P63cm GdInO3(10-10) on P42/mnm GeO2(100) by ML-r2SCAN+rVV10 with HSE06 band edges (remark: 4f levels left out) → band offset VBM(film) − VBM(substrate) 1.1 eV
trigonal Cd3TiSc5CS8 (#156) by ML-HSE06 hybrid DFT → estimated energy band gap 0.1 eV
triclinic Tl2GeSeS2 (#2) by ML-r2SCAN+rVV10 → me* 0.6 m_e
ScB12 on Si(001), with segregated Au by ML-r2SCAN with HSE06 band edges (remark: this method failed a lab check) → Schottky barrier Φn 0.4 eV